Surrogate-model predictions

Q: What does ML-HSE06 give for Ca on Zr's site next to Li on Hf's site in HfZrO4 (Pc) (an ordered alloy)?
A: The binding energy evaluated at mid-gap is -0.73 eV.

Q: What does ML-predicted HSE06 give for a complex of the Ti_Si substitutional defect and Cd on the Si sublattice at nearest-neighbour separation in beta-Si3N4 (P63/m)?
A: The charge-conserving binding energy for Cd_Si(-1) + Ti_Si(0) → Cd_Si–Ti_Si(-1) is 0.23 eV.

Task: estimate the ML-HSE06 result for a pair made of a vanadium interstitial defect and a hydrogen interstitial defect in wurtzite AlN.
Answer: binding energy for n-type limit, EF = Ec (> 0 is attractive) 0.41 eV

Task: estimate the ML-estimated HSE06 result for niobium in place of one gallium atom paired with substitutional yttrium on the gallium sublattice in wurtzite GaN.
Answer: energy gain upon Nb_Ga(+2) + Y_Ga(0) → Nb_Ga–Y_Ga(+2) 0.23 eV